- rhombohedral HfYVO [R3m, no. 160]: ML-r²SCAN states at Fermi level 0.446 per eV per atom